At the ML-r2SCAN+rVV10 level, cubic ThN (111) deposited on monoclinic SrAl4O7 (100) (remark: this method failed a lab check) shows an ideal work of separation (W_sep) of 1.6 J/m².

At the ML-r2SCAN+U+rVV10 and HSE06 level, Ba6Tm3Co14O29 (space group P1) shows a total (electronic + ionic) dielectric constant of 15.

According to ML-r2SCAN+rVV10, the (100) surface of Au4ICl3 (space group Cmm2) has an E_surf of 0.2 J/m².

According to ML-r2SCAN+rVV10, C6H2PS2F5 (space group P21) has an electron effective mass of 5 mₑ.

At the ML-r2SCAN+rVV10 with HSE06 band edges level, a film of Mo (110) on SrSnO3 (001) shows an electron Schottky barrier of -0.2 eV.

At the ML-r2SCAN with HSE06 band edges level, Au2Ga on AlGaN2(0001) (remark: this method failed a lab check) shows an electron Schottky barrier of 1.8 eV.

At the ML-HSE06 + SOC level, Al0.625Ga0.375As/Si0.625Ge0.375 on Al0.375Ga0.625P(001) (remark: this method failed a lab check) shows a ΔE_c (Si0.625Ge0.375 relative to Al0.625Ga0.375As) of -0.1 eV.

According to ML-r²SCAN, RbNaTlSb (space group R3m) has an electron effective mass of 0.4 mₑ.

According to ML-r2SCAN+rVV10, amorphous In–Ga–Ge–Te (10 at.% In, 8 at.% Ga, 12 at.% Ge and 70 at.% Te) (remark: a learned potential made the glass) has an energy of formation of -0.1 eV/atom.

At the ML-r2SCAN+rVV10 level, Cu2CdGe3S8 (space group P1) (remark: without LO-TO splitting) shows a highest Γ-point phonon frequency of 416 cm⁻¹.

At the ML-r²SCAN level, Y2O2(CN2) (space group Immm) shows a direction-averaged phonon thermal conductivity of the isotopically pure crystal at 300 K from the Boltzmann transport equation with r2SCAN of 10 W m⁻¹ K⁻¹.

According to an ML model of a dielectric-dependent hybrid + SOC, β-In0.25Ga1.75O3/β-Al1.25In0.25Ga0.5O3 on β-Al1.5Ga0.5O3(010) (remark: this method failed a lab check) has a ΔE_v (β-In0.25Ga1.75O3 relative to β-Al1.25In0.25Ga0.5O3) of 0.2 eV.

At the ML-r2SCAN+rVV10 level, amorphous Si0.208B0.76C0.031:H (4 at.% H, ρ = 1.872 g/cm³) (remark: a learned potential made the glass) shows an elastic modulus (E) of 140 GPa.

According to an ML model of a dielectric-dependent hybrid + SOC, the junction between β-Al0.75In0.25GaO3 and β-Al1.25In0.25Ga0.5O3 (substrate: β-Ga2O3(010)) (remark: this method failed a lab check) has a ΔE_v (β-Al0.75In0.25GaO3 relative to β-Al1.25In0.25Ga0.5O3) of 0.2 eV.

According to ML-r2SCAN+rVV10, Ba4SnTe5 (space group I4) has an estimated E_gap of 1.9 eV.

According to ML-r2SCAN with HSE06's shift, amorphous SiZrAlOx (Si:Zr:Al = 61:29:10) (remark: a learned potential made the glass; this method failed a lab check) has an estimated optical band gap (Tauc) of 5.8 eV.